ML estimates (not first-principles results):

We ran ML-r2SCAN meta-GGA on Rh5Ni2 (space group P4/mbm, No. 127) and found that its imaginary part of the interband dielectric function at 0.5 eV is 200.
We ran ML-r2SCAN meta-GGA on SrVRuAs2 (space group I-4m2) and found that its average sound velocity is 2.32 km s⁻¹.
When the (110) surface of Cu3AsS4 (space group Pmn21) (from the bulk band edges) is calculated with ML-r2SCAN meta-GGA, the E_vac − E_CBM is 4.80 eV.
When LiB6H9Se2N6 (space group Pmm2, No. 25) is calculated with ML-r2SCAN+rVV10 shifted to the HSE06 gap, the Abbe number (ν_d) is 29.5.